Estimates for ideal, clean interfaces

| Crystal | Functional | Work of separation [J m⁻²] |
|---|---|---|
| LaMg(100)/NbSi2(10-10) stack | surrogate r2SCAN+rVV10 | 2.95 |